Estimated by a model fitted to DFT

At the estimated r2SCAN+rVV10 level, Co2MnSi(110) (Fm-3m)/cadmium cyanamide (01-12) (R-3m) (remark: this method failed a lab check: work of separation) shows a work of separation W_sep of 1 J/m^2. At the estimated r2SCAN+rVV10 level, Ni3Sn4(100) (C2/m)/zinc silicon nitride (010) (Pna21) (remark: this method failed a lab check: work of separation) shows a work of separation W_sep of 2.1 J/m^2. According to estimated r2SCAN+rVV10, Pm-3m Cu3Au(110) on P3221 SiO2(10-10) (remark: this method failed a lab check: work of separation) has a work of separation W_sep of 2 J/m^2. According to estimated r2SCAN+rVV10, LaPb3(100) (Pm-3m)/hafnium oxide (100) (P42/nmc) (remark: this method failed a lab check: work of separation) has a work of separation W_sep of 1.2 J/m^2. At the estimated r2SCAN+rVV10 level, HfRu(110) (Pm-3m)/Ru7B3(11-20) (P63mc) shows a work of separation W_sep of 5.2 J/m^2. At the estimated r2SCAN+rVV10 level, Pnma YScO3(110) on P3121 GeO2(10-10) shows a work of separation W_sep of 2.3 J/m^2. At the estimated r2SCAN+rVV10 level, Ta3Al2C(110) (P4132)/calcium stannate (10-14) (R-3) (remark: this method failed a lab check: work of separation) shows a work of separation W_sep of 2.2 J/m^2. At the estimated r2SCAN+rVV10 level, yttrium antimonide (100) (Fm-3m)/ferric oxide (0001) (R-3c) (remark: this method failed a lab check: work of separation) shows a work of separation W_sep of 2.1 J/m^2. At the estimated r2SCAN+rVV10 level, R-3m Ca2AsI(10-14) on Fd-3m C(110) shows a work of separation W_sep of 1.3 J/m^2. At the estimated r2SCAN+rVV10 level, Ta5Ge3(110) (I4/mcm)/LaPd3(111) (Pm-3m) shows a work of separation W_sep of 3.2 J/m^2. At the estimated r2SCAN+rVV10 level, beryllium(10-11) (P63/mmc)/SrMg(110) (Pm-3m) shows a work of separation W_sep of 1.9 J/m^2. At the estimated r2SCAN+rVV10 level, Li(110) on Ru-ended RuSi(111) (caesium chloride structure) (remark: this method has passed no lab check, and failed one on pairs that react) shows a work of separation W_sep of 2.5 J/m^2. According to estimated r2SCAN+rVV10, AlInN2(100) (Pmc21) [wurtzite (11-20)]/rubidium selenide (110) (Fm-3m) has a work of separation W_sep of 0.7 J/m^2. At the estimated r2SCAN+rVV10 level, nickel(II) sulfide (02-21) (R3m)/dititanium nitride (111) (P42/mnm) shows a work of separation W_sep of 4 J/m^2. At the estimated r2SCAN+rVV10 level, LiPb(10-11) (R-3m)/magnesium aluminate (100) (Fd-3m) (remark: this method failed a lab check: work of separation) shows a work of separation W_sep of 1.8 J/m^2. According to estimated r2SCAN+rVV10, Ba2BiSbO6(11-20) (R-3)/cesium lead fluoride (110) (Pm-3m) has a work of separation W_sep of 0.6 J/m^2. According to estimated r2SCAN+rVV10, I4/mmm SrGa4(103) on I4/mmm K2UO4(001) (remark: this method failed a lab check: work of separation) has a work of separation W_sep of 0.5 J/m^2. At the estimated r2SCAN+rVV10 level, zinc telluride (111)B (F-43m)/alumina(0001) (R-3c) shows a work of separation W_sep of 0.7 J/m^2. According to estimated r2SCAN+rVV10, ruthenium aluminide (100) (Pm-3m)/Ti5Te4(100) (I4/m) has a work of separation W_sep of 3.2 J/m^2. According to estimated r2SCAN+rVV10, BiTi8O7(010) (Cmmm)/niobium diselenide (0001) (P63/mmc) has a work of separation W_sep of 1.3 J/m^2. At the estimated r2SCAN+rVV10 level, GST(0001) (P-3m1)/LaCuO2(01-12) (R-3m) shows a work of separation W_sep of 0.4 J/m^2. At the estimated r2SCAN+rVV10 level, tantalum monoboride (010) (Cmcm)/pentatungsten trisilicide (100) (I4/mcm) shows a work of separation W_sep of 3.6 J/m^2. According to estimated r2SCAN+rVV10, ceria(111) (Fm-3m)/rubidium trisulfide (110) (Cmc21) has a work of separation W_sep of 0.4 J/m^2. According to estimated r2SCAN+rVV10, SrGa4(112) (I4/mmm)/rubidium fluoride (100) (Fm-3m) (remark: this method failed a lab check: work of separation) has a work of separation W_sep of 0.4 J/m^2. At the estimated r2SCAN+rVV10 level, TaNi2(112) (I4/mmm)/calcium sulfide (100) (Fm-3m) (remark: this method failed a lab check: work of separation) shows a work of separation W_sep of 1.3 J/m^2. At the estimated r2SCAN+rVV10 level, BaAg5(11-21) (P6/mmm)/niobium-germanium(100) (Pm-3n) shows a work of separation W_sep of 2.3 J/m^2. According to estimated r2SCAN+rVV10, Ccce AuSn4(001) on Cmcm ZrTe5(010) has a work of separation W_sep of 0.3 J/m^2. According to estimated r2SCAN+rVV10, vanadium monoboride (111) with a barium(110) overlayer (remark: this method has passed no lab check, and failed one on pairs that react) has a work of separation W_sep of 2.1 J/m^2. According to estimated r2SCAN+rVV10, tantalum arsenide (103) (I41md)/Rb2P3(111) (Fmmm) (remark: this method failed a lab check: work of separation) has a work of separation W_sep of 0.8 J/m^2. At the estimated r2SCAN+rVV10 level, InGaAs2(112) (P-4m2) [zincblende (110)]/AlGaAs2(112) (P-4m2) [zincblende (110)] shows a work of separation W_sep of 1.7 J/m^2. According to estimated r2SCAN+rVV10, I41/amd Sn(101) on P-1 HfZrO4(110) [baddeleyite (110)] (remark: this method failed a lab check: work of separation) has a work of separation W_sep of 0.7 J/m^2. According to estimated r2SCAN+rVV10, Pt2Si3(0001) (P63/mmc)/Ni3Sn4(20-1) (C2/m) has a work of separation W_sep of 2.4 J/m^2.